Estimated by a model fitted to DFT

{"compound": "polar orthorhombic HfO2", "system": "O_i defect paired with B occupying one Hf site at nearest-neighbour distance", "method": "surrogate HSE06", "binding energy of the complex formed via B_Hf(-1) + O_i(0) → B_Hf–O_i(-1) [eV]": 0.94}
{"compound": "alpha-Al2O3", "space_group": "R-3c", "system": "nearest-neighbor pair of a W atom occupying an Al site and a S_O substitution", "method": "ML-estimated HSE06", "remark": "shallow levels aren't counted", "+3/+2 level relative to the VBM [eV]": 2.52}
{"compound": "monoclinic ZrO2", "system": "interstitial Be next to interstitial O", "method": "estimated HSE06", "binding energy (positive if they attract) (Be_i(+2) + O_i(-2) → Be_i–O_i(0)) [eV]": 1.49}
{"compound": "Si", "system": "complex formed by a H interstitial defect and a vanadium interstitial defect", "method": "surrogate hybrid DFT (HSE06)", "remark": "shallow levels aren't counted", "(+/0) thermodynamic transition level above the valence band edge [eV]": 0.65}
{"compound": "zinc-blende SiGe", "space_group": "F-43m", "system": "nearest-neighbor pair of interstitial manganese and magnesium at a germanium site, an ordered alloy", "method": "ML-predicted HSE06", "remark": "shallow levels aren't counted", "thermodynamic +1/0 level above the valence band [eV]": 0.07}
{"compound": "3C-SiC", "system": "P atom at an interstitial site, q = +1", "method": "ML-predicted HSE06", "migration barrier [eV]": 1.96}
{"compound": "β-Si3N4", "space_group": "P63/m", "system": "Te at a site normally held by N paired with Y at a site normally held by Si at nearest-neighbour distance", "method": "ML-HSE06", "complex binding energy with E_F at the valence band's top [eV]": 2.38}
{"compound": "Hf0.5Zr0.5O2 in hafnia's polar orthorhombic form, with Hf and Zr in alternate (001) planes", "system": "Cu interstitial in charge state +2", "method": "ML-predicted HSE06", "migration barrier [eV]": 1.72}
{"compound": "cubic BN", "system": "complex of Se at a site normally held by N and substitutional F on the N site at nearest-neighbour separation", "method": "surrogate HSE06", "remark": "shallow levels aren't counted", "+2/+1 level, VBM-referenced [eV]": 2.73}
{"compound": "monoclinic Ga2O3", "system": "Ta on the Ga sublattice immediately neighbouring substitutional Fe on the Ga site", "method": "estimated HSE06", "energy gain upon Fe_Ga(0) + Ta_Ga(+2) → Fe_Ga–Ta_Ga(+2) [eV]": 0.09}
{"compound": "alpha-quartz SiO2", "space_group": "P3221", "system": "As in place of one O atom paired with an O_i interstitial", "method": "ML-estimated HSE06", "remark": "shallow levels aren't counted", "ε(0/-1) − E_V [eV]": 4.37}
{"compound": "wurtzite GaN", "space_group": "P63mc", "system": "V_Ga-O_i complex", "method": "ML-estimated HSE06", "remark": "shallow levels aren't counted", "transition level above valence band (+2/+1) [eV]": 0.21}
{"compound": "C", "space_group": "Fd-3m", "system": "one Zn atom in place of a host C atom as a nearest neighbour of substitutional O on the C site", "method": "ML-HSE06", "binding energy (positive if they attract) (O_C(0) + Zn_C(-1) → O_C–Zn_C(-1)) [eV]": 5.29}
{"compound": "Cu2O", "space_group": "Pn-3m", "system": "Ca at a site normally held by Cu and substitutional Ca on the Cu site on neighbouring sites", "method": "ML-HSE06", "charge-conserving binding energy for Ca_Cu(-1) + Ca_Cu(+1) → Ca_Cu–Ca_Cu(0) [eV]": 0.96}
{"compound": "bulk 2H-MoS2", "system": "complex of manganese in place of one molybdenum atom and sodium on the molybdenum site", "method": "ML-estimated HSE06", "remark": "shallow levels aren't counted", "transition level above valence band (0/-1) [eV]": 0.29}
{"compound": "zinc-blende GaAs", "system": "nearest-neighbour configuration of Ga on the As sublattice and one Cr atom in an interstitial position", "method": "ML-predicted HSE06", "reaction energy gain for Ga_As(0) + Cr_i(+1) → Ga_As–Cr_i(+1) [eV]": 1.25}
{"compound": "zinc-blende ZnSe", "system": "complex of Sn at a site normally held by Zn and a vacancy on the Se sublattice at nearest-neighbour separation", "method": "ML-HSE06", "remark": "shallow levels aren't counted", "transition level below conduction band (+2/0) [eV]": 0.96}
{"compound": "hexagonal La2O3", "space_group": "P-3m1", "system": "Ga-on-La substitution as a nearest neighbour of Mo occupying one La site", "method": "ML-HSE06", "remark": "shallow levels aren't counted", "depth of the +1/0 level below the CBM [eV]": 1.36}
{"compound": "diamond-cubic Ge", "space_group": "Fd-3m", "system": "Cr interstitial paired with a single As atom replacing Ge at nearest-neighbour distance", "method": "estimated HSE06", "binding energy with pair and constituents neutral [eV]": 0.26}
{"compound": "wurtzite AlN", "system": "Fe_Al-Si_Al complex", "method": "surrogate HSE06", "binding energy of the pair in charge state +1 [eV]": 0.04}
{"compound": "alpha-SnO", "space_group": "P4/nmm", "system": "Nb replacing a Sn atom paired with a C interstitial", "method": "surrogate HSE06", "complex binding energy for total charge +3 [eV]": -0.22}
{"compound": "wurtzite ZnO", "space_group": "P63mc", "system": "interstitial F beside interstitial Cr", "method": "ML-predicted HSE06", "binding energy for Cr_i(+1) + F_i(-1) → Cr_i–F_i(0) [eV]": 0.92}
{"compound": "bixbyite In2O3", "space_group": "Ia-3", "system": "nearest-neighbor pair of germanium substituting for indium and calcium replacing an indium atom", "method": "estimated HSE06", "charge-neutral pair binding energy [eV]": 2.54}